ML estimates for materials that may not exist (not simulated directly)

At the ML-DFT (r2SCAN) level, Zn<sub>2</sub>HgTeO<sub>6</sub> (C2/c) (T = 300 K) shows a median τ<sub>ph</sub> (heat carriers) of 18.9 ps.

At the ML-DFT (r2SCAN) level, Ga<sub>2</sub>TeSe<sub>2</sub> (I4<sub>1</sub>md) shows a second-order elastic constant C<sub>33</sub> of 57 GPa.

At the ML-DFT (r2SCAN) level, Sc<sub>3</sub>YFr<sub>4</sub>Se<sub>6</sub>S<sub>2</sub>O<sub>32</sub> (P2<sub>1</sub>/c) shows a m<sub>h</sub>* (∥ c) of 11.9 m_e.

At the ML-r2SCAN+rVV10 level, a strontium(001) coating on strontium hafnate (001) (remark: this method failed a lab check) shows a work of adhesion W<sub>ad</sub> (at most 2γ_metal) of 0.84 J m⁻².

According to ML-DFT (r2SCAN), Mg<sub>2</sub>AgF<sub>5</sub> (Cmcm) has an estimated minimum direct energy gap of 2.84 eV.

According to ML-DFT (r2SCAN), Mg<sub>2</sub>Zn<sub>2</sub>Ba<sub>3</sub> (I-43m) has a reflectivity (650 nm) of 59.0 %.

According to ML-DFT (r2SCAN), RhPd<sub>2</sub>Pt<sub>2</sub> (C2/m) has a √⟨v_F²⟩ of 3.97 ×10⁵ m/s.

According to ML-DFT (r2SCAN), TiPr<sub>2</sub>O<sub>4</sub>S (Pbcm) has a c<sub>v</sub> at 298 K of 0.386 J/(g K).

According to ML-DFT (r2SCAN), MgBe4ZnGa4O12 (Cm) has an electron Fröhlich coupling constant of 1.45.

At the ML-r2SCAN+U level, Ca2Ti3O8 (P4/mnc) (at 300 K) shows a percent of lattice heat conduction due to interband phonon tunneling of 36.5.

At the ML-r2SCAN shifted to the HSE06 gap level, NaLi15Bi4O6 (R3) shows a static index of refraction (electronic only) of 2.71.

At the ML-DFT (r2SCAN) level, Li<sub>3</sub>Al<sub>3</sub>TeW<sub>6</sub>O<sub>27</sub> (C2/c) shows a zone-center wavenumber ν<sub>LO</sub> of the highest longitudinal mode of 999 cm^-1.